Output of a DFT surrogate for materials that may not exist

[ML-PBE0] Ga2O3 in R-3c, interstitial O (remark: further charges may be stable): ε(+/0) − E_v = 1.54 eV
[ML-DFT-HSE06] orthorhombic SnO2 in Pbcn, H_i (remark: further charges may be stable): ε(+/0) − E_v = 3.14 eV
[ML-DFT-HSE06] orthorhombic Cu2CdGeS4 in Pmn21, O_S (remark: further charges may be stable): ε(+/0) − E_v = 0.01 eV
[ML-r2SCAN with HSE06 band edges] schneiderhöhnite (Fe4As5O13), O_i (remark: further charges may be stable): ε(+/0) − E_v = 0.57 eV
[ML-r2SCAN with HSE06 band edges] orthorhombic perovskite SrHfO3 in Pnma, Co_Sr (remark: further charges may be stable): ε(+/0) − E_v = 1.60 eV
[ML-r2SCAN with HSE06 band edges] CuZnGaSe3 in Cm, Pd on Zn's site (remark: further charges may be stable): ε(+/0) − E_v = 0.14 eV
[ML-DFT-HSE06] orthorhombic Gd3NbO7 in C2221, N_O (remark: further charges may be stable): ε(+/0) − E_v = 1.49 eV
[ML-r2SCAN+rVV10 with HSE06 band edges] monoclinic Cu2CdGeTeSe3 in Cm, Ga_Cu (remark: further charges may be stable): ε(+/0) − E_v = 0.71 eV
[ML-r2SCAN+rVV10 with HSE06 band edges] Bi3O2S3 in I4/mmm, F on O's site (remark: further charges may be stable): ε(+/0) − E_v = 0.83 eV
[ML-DD-RSH-CAM] CdSiSbP in I212121, P vacancy (remark: further charges may be stable): ε(+/0) − E_v = 0.35 eV
[ML-r2SCAN with HSE06 band edges] orthorhombic BaCd(CO3)2 in Pmc21, O_i (remark: further charges may be stable): ε(+/0) − E_v = 0.62 eV
[ML-DFT-HSE06] AgAlO2 in P63/mmc, Ti on Al's site (remark: further charges may be stable): ε(+/0) − E_v = 2.24 eV
[ML-DFT-HSE06] tetragonal CsRa3NpH3Cl9 in P4/nmm, Li_i (remark: further charges may be stable): ε(+/0) − E_v = 3.22 eV
[ML-r2SCAN with HSE06 band edges] orthorhombic NaP in P212121, Si_P (remark: further charges may be stable): ε(+/0) − E_v = 0.19 eV
[ML-DFT-HSE06] monoclinic CdC4Co2H4I2 in C2/m, V_Cd (remark: further charges may be stable): ε(+/0) − E_v = 0.22 eV
[ML-DFT-HSE06] monoclinic Cu2SnPS4F in P21, V_Cu (remark: further charges may be stable): ε(+/0) − E_v = 0.01 eV
[ML-r2SCAN with HSE06 band edges] rhombohedral BaPbF6 in R-3, S_F (remark: further charges may be stable): ε(+/0) − E_v = 3.54 eV
[ML-r2SCAN with HSE06 band edges] orthorhombic Ca3Ga2N4 in Pnnm, C_N (remark: further charges may be stable): ε(+/0) − E_v = 0.39 eV
[ML-r2SCAN with HSE06 band edges] triclinic BaMg5Nb2O11 in P-1, O_i (remark: further charges may be stable): ε(+/0) − E_v = 1.11 eV
[ML-r2SCAN+rVV10 with HSE06 band edges] monoclinic KH2PO4 in P21/c, K_i (remark: further charges may be stable): ε(+/0) − E_v = 6.38 eV
[ML-DFT-HSE06] BiF5 in I4/m, Te on Bi's site (remark: further charges may be stable): ε(+/0) − E_v = 2.84 eV
[ML-DFT-HSE06] tetragonal BiAl2Se4 in P4/nnc, Br_Se (remark: further charges may be stable): ε(+/0) − E_v = 2.28 eV
[ML-r2SCAN with HSE06 band edges] trigonal GaNbO4 in P31c, O_Nb (remark: further charges may be stable): ε(+/0) − E_v = 1.81 eV
[ML-r2SCAN with HSE06 band edges] CdCa5O6 in C2/m, Sr on Ca's site (remark: further charges may be stable): ε(+/0) − E_v = 0.48 eV